These calculated values have been blurred a little, so none is exact

When Mn on Ga's site next to Sc on Ga's site in wurtzite GaN (P63mc) is calculated with approximate DFT-HSE06, the E_b (positive if bound) for neutral pair from neutral constituents is 0.33 eV.

We ran approximate DFT-HSE06 on the As_Si–Si_i pair in silicon-I (remark: As_Si–Si_i(0) has rearranged away from the named sites) and found that its E_b (positive if bound) for Fermi energy at mid-gap is 0.38 eV.

We ran approximate DFT-HSE06 on the C_i–N_i pair in 4H-silicon carbide (No. 186) (remark: N_i can rearrange into a lower defect) and found that its E_b (positive if bound) for (C_i–N_i)^{+} formed from C_i^{+} + N_i^{0} is 5.16 eV.

When the C_O–C_O pair in monoclinic hafnium dioxide is calculated with approximate DFT-HSE06 (remark: C_O–C_O(+8) may not be converged; the host may rearrange around C_O–C_O(+8); the host may rearrange around C_O(+6); C_O(+6) may not be converged; a level of C_O–C_O may be missing), the E_b (positive if bound) for Fermi level at the host's own trapped hole's level is -10.35 eV.

When the Al_Si–Ga_Si pair in alpha-quartz silicon dioxide (No. 154) is calculated with approximate DFT-HSE06, the E_b (positive if bound) for (Al_Si–Ga_Si)^{2-} formed from Al_Si^{-} + Ga_Si^{-} is -1.3 eV.